compound; method; valence offset (film less substrate) [eV]
trigonal MgCl₂(0001) on tetragonal CuGaSe₂(103); ML-r²SCAN+rVV10 with HSE06 band edges; -3.31